Estimates for ideal, clean interfaces

We ran surrogate r2SCAN+rVV10 on ZrRh3(100) [Pm-3m] covered by ErAs(100) [Fm-3m] and found that its work of separation is 3.69 J/m².